Crystal  Space group  Case  Theory  Remark  Result
LuBi$_2$O$_4$Br  P$\bar{1}$  (0 1 $\bar{2}$) facet  ML-r²SCAN  -  surface energy 0.48 J m⁻²
Li$_4$Hf$_2$Si$_3$O$_{12}$  R$\bar{3}$c  O$_{i}$ defect  ML-r2SCAN with HSE06 band edges  further charges may be stable  (+/0) charge transition level above the VBM 1.13 eV
β-AlGaO$_3$/β-Al$_{0.5}$In$_{0.5}$GaO$_3$, ($\bar{2}$01) orientation, at the in-plane lattice constant of β-Al$_{0.5}$Ga$_{1.5}$O$_3$  -  -  an ML model of a dielectric-dependent hybrid with spin–orbit coupling  this method failed a lab check  VBO (β-AlGaO$_3$ relative to β-Al$_{0.5}$In$_{0.5}$GaO$_3$) -0.64 eV
erbium/β-Ga$_2$O$_3$(100) interface  -  -  ML-r²SCAN  -  γ$_{int}$ -6.94 J m⁻²
KAg$_2$YCl$_6$  R3  -  ML-r2SCAN+rVV10  -  CBM effective mass 0.46 m₀
Y2Si2O7  P21/c  Al on Si's site  ML-r2SCAN with HSE06 band edges  further charges may be stable  (0/-) charge transition level above the VBM 1.26 eV
Zn$_3$TeS$_2$  Cmc2$_1$  -  ML-r2SCAN+rVV10  -  elastic shear modulus 31.3 GPa
CsYW$_2$O$_8$  C2/c  -  ML-HSE06  -  predicted energy band gap 5.13 eV
Ni$_3$ZnO$_4$  Pm$\bar{3}$m  -  ML-r²SCAN  without LO-TO splitting  highest Γ-point phonon frequency 492 cm-1
Sr$_2$In$_3$Pd$_2$Au  P3m1  -  ML-PBEsol with spin–orbit coupling  -  bulk resistivity at room temperature 18.4 micro-ohm cm
ruthenium ditelluride  P$\bar{3}$m1  (01$\bar{1}$1) facet  an ML model of the study of adsorption in HSE06+D4 (starting from r2SCAN's structures)  -  CO adsorption energy (HSE06+D4) -1.59 eV
gadolinium diboride/zinc oxide (000$\bar{1}$) interface  -  -  ML-r2SCAN with HSE06 band edges  this method failed a lab check; 4f levels left out  electron Schottky barrier -0.13 eV